# Output of a DFT surrogate for real and hypothetical materials

* HfMnCo2Pt2Al2 in P-4m2: ML-r²SCAN interband ε2 (3 eV) 16.9